Surrogate-model predictions

compound  space group  case  method  result
beta-Ga2O3  C2/m  Mg_Ga-C_i complex  estimated HSE06  E_B (neutral) 3.28 eV
monoclinic ZrO2  -  nearest-neighbor pair of a W atom occupying a Zr site and Sc in place of one Zr atom  surrogate HSE06  binding energy of the +1 complex 0.55 eV
θ-Al2O3  -  Ga on Al's site next to Ti on Al's site  estimated HSE06  complex binding energy with E_F at the valence band's top 0 eV
3C-SiC  -  nearest-neighbour configuration of the Au-on-C substitution and Mn substituting for Si  estimated HSE06  fixed-charge binding energy (q = +2) 1.05 eV
diamond (C)  -  substitutional vanadium dopant neighboring a substitutional oxygen dopant  surrogate HSE06  binding energy Eb (positive means attraction) for O_C[0] + vanadium_C[+1] → (O_C-vanadium_C)[+1] 3.79 eV
cubic Y2O3  Ia-3  complex of interstitial H and the Cu interstitial at nearest-neighbour separation  ML-HSE06  binding energy (positive if they attract) (Cu_i(+2) + H_i(+1) → Cu_i–H_i(+3)) -0.47 eV
α-quartz SiO2  -  one N atom in place of a host O atom immediately neighbouring interstitial O  surrogate HSE06  binding energy (attraction positive) for N_O(+1) + O_i(0) → N_O–O_i(+1) 2.53 eV
monoclinic HfO2  P21/c  N_O-Co_i pair  ML-predicted HSE06  binding energy of the pair in charge state -1 0.25 eV
ceria (CeO2)  Fm-3m  F atom occupying an O site next to substitutional W on the Ce sublattice  estimated HSE06  charge-neutral pair binding energy 0.48 eV
w-AlN  -  one Li atom in place of a host Al atom as a nearest neighbour of Sn at a site normally held by Al  surrogate HSE06  charge-neutral pair binding energy 4.34 eV
cubic ZnSe  -  Cr interstitial beside Be substituting for Zn  ML-HSE06  binding energy in the neutral charge state 0.22 eV
zinc-blende SiGe  -  carbon in place of one silicon atom paired with substitutional magnesium on the silicon sublattice, an ordered alloy  ML-HSE06  binding energy with the Fermi level at the conduction band's bottom 0.23 eV
zinc-blende ZnS  -  Ti on Zn's site next to interstitial C  ML-predicted HSE06  binding energy of the complex formed via Ti_Zn(0) + C_i(0) → Ti_Zn–C_i(0) 1.48 eV
hexagonal La2O3  -  C_La substitutional defect immediately neighbouring the Hf-on-La substitution  ML-predicted HSE06  reaction energy gain for C_La(-5) + Hf_La(+1) → C_La–Hf_La(-4) 1.16 eV
bixbyite In2O3  Ia-3  first-neighbour pair formed by the Ni_i defect and Mo substituting for In  ML-predicted HSE06  complex binding energy with E_F at mid-gap -1.61 eV
wurtzite GaN  P63mc  nearest-neighbour pair of the Zn_Ga substitutional defect and Cd at a site normally held by Ga  ML-predicted HSE06  complex binding energy with E_F at mid-gap -0.49 eV